Estimated by a model fitted to DFT

- BaPd(010) deposited on TaON(100): ML-estimated r²SCAN+rVV10 (remark: this method failed a lab check: work of separation) work of separation 1.26 J/m2
- Mo2B(101) deposited on SrPd5(10-10): ML-estimated r²SCAN+rVV10 work of separation 4.24 J/m2
- tetragonal MoO2(100) deposited on Hf2Si(101): ML-estimated r²SCAN+rVV10 work of separation 3.5 J/m2
- P31c Si3N4(10-10) on Pnma NaMgF3(001): ML-estimated r²SCAN+rVV10 work of separation 2.29 J/m2
- Rh2O3(010) deposited on LiO(11-20): ML-estimated r²SCAN+rVV10 work of separation 2.29 J/m2
- Ba3SnO(100) deposited on Tb(10-10): ML-estimated r²SCAN+rVV10 work of separation 1.36 J/m2
- Fm-3m LiI(100) on I4/mmm OsAl2(001): ML-estimated r²SCAN+rVV10 work of separation 0.37 J/m2
- Ni3P(100) deposited on NbO(100): ML-estimated r²SCAN+rVV10 work of separation 4.17 J/m2